Machine-learning estimates, not calculations

Within ML-r²SCAN+rVV10, TbTe(100) (Fm-3m) grown on KErTe2(10-11) (R-3m) (remark: this method failed a lab check: work of separation) is found to have a work of separation of 0.46 J m⁻².

Within ML-r²SCAN+rVV10, the AgMg(110)/AlF3(01−12) interface (remark: this method failed a lab check: a work of adhesion's change between two substrates) is found to have a work of separation of 0.61 J m⁻².

Within ML-r²SCAN+rVV10, P21/c Ba3P14(010) on I41/amd GdVO4(110) is found to have a work of separation of 0.66 J m⁻².

Within ML-r²SCAN+rVV10, Ga2S3(010) (Cc) grown on LaCuO2(01-12) (R-3m) is found to have a work of separation of 0.67 J m⁻².

Co2B(101) (I4/mcm) grown on Fe3Al(100) (Fm-3m) was studied in ML-r²SCAN+rVV10, where its work of separation equals 4.63 J m⁻².

Within ML-r²SCAN+rVV10, Sn(101) (I41/amd) grown on AgScSe2(0001) (P-3m1) (remark: this method failed a lab check: work of separation) is found to have a work of separation of 1.12 J m⁻².

LaB6(111) (Pm-3m) grown on MgB7(001) (Imma) was studied in ML-r²SCAN+rVV10 (remark: this method failed a lab check: work of separation), where its work of separation equals 2.44 J m⁻².

Within ML-r²SCAN+rVV10, Hf2Ge(101) (I4/mcm) grown on RbNdSe2(10-14) (R-3m) (remark: this method failed a lab check: work of separation) is found to have a work of separation of 1.17 J m⁻².

Within ML-r²SCAN+rVV10, Fd-3m YRh2(111) on P21/c La2Si2O7(001) (remark: this method failed a lab check: work of separation) is found to have a work of separation of 1.88 J m⁻².

Pt3Si(110) (C2/m) grown on V5Si3(101) (I4/mcm) was studied in ML-r²SCAN+rVV10, where its work of separation equals 4.17 J m⁻².

Within ML-r²SCAN+rVV10, C2221 Y3TaO7(100) on R-3c LaAlO3(11-20) is found to have a work of separation of 1.53 J m⁻².

Ti3O(0001) (P-31c) grown on InSb(111)B (F-43m) was studied in ML-r²SCAN+rVV10 (remark: this method failed a lab check: work of separation), where its work of separation equals 2.95 J m⁻².

Within ML-r²SCAN+rVV10, the Sb(0001)/TaN-terminated Ta2N(10−11) interface (remark: this method has passed no lab check, and failed one on pairs that react) is found to have a work of separation of 1.48 J m⁻².

P63/mmc Lu(10-10) on P63/mmc Ru(10-11) was studied in ML-r²SCAN+rVV10, where its work of separation equals 4.52 J m⁻².

Fm-3m RbI(110) on P63mc GaN(11-20) was studied in ML-r²SCAN+rVV10, where its work of separation equals 0.36 J m⁻².

Within ML-r²SCAN+rVV10, BaPd(010) (Cmcm) grown on Hf3Si2(100) (P4/mbm) is found to have a work of separation of 1.79 J m⁻².

Rh(100) (Fm-3m) grown on Zr5Al3C(10-10) (P63/mcm) was studied in ML-r²SCAN+rVV10, where its work of separation equals 5.59 J m⁻².

FeNi3(111) (Pm-3m) grown on Ti2AlN(0001) (P63/mmc) was studied in ML-r²SCAN+rVV10, where its work of separation equals 5.33 J m⁻².

NbN(10-10) (P-6m2) grown on HoMg(110) (Pm-3m) was studied in ML-r²SCAN+rVV10, where its work of separation equals 3.15 J m⁻².

Within ML-r²SCAN+rVV10, F-43m GaN(110) on Fm-3m CaO(100) is found to have a work of separation of 0.88 J m⁻².

Within ML-r²SCAN+rVV10, Cu(100) (Fm-3m) grown on LaBr3(10-10) (P63/m) (remark: this method failed a lab check: work of separation) is found to have a work of separation of 0.45 J m⁻².

Within ML-r²SCAN+rVV10, ZrPtGe(100) (Pnma) grown on LiBr(100) (Fm-3m) (remark: this method failed a lab check: work of separation) is found to have a work of separation of 1.02 J m⁻².

TaAs(001) (I41md) grown on Ag2SiS3(001) (P21/c) was studied in ML-r²SCAN+rVV10 (remark: this method failed a lab check: work of separation), where its work of separation equals 2.15 J m⁻².

NiMnSb(100) (F-43m) grown on MgAl2O4(100) (Fd-3m) was studied in ML-r²SCAN+rVV10 (remark: this method failed a lab check: work of separation), where its work of separation equals 2.25 J m⁻².